Calculated results with some random noise added

approximate HSE06 predicts that Ti on Hf's site next to interstitial N in monoclinic HfO2 (remark: Ti_Hf–N_i(+5) may not be converged; Ti_Hf–N_i can rearrange into a lower defect; N_i can rearrange into a lower defect) has a binding energy for E_F pinned at the host's own trapped hole's level of 1.55 eV.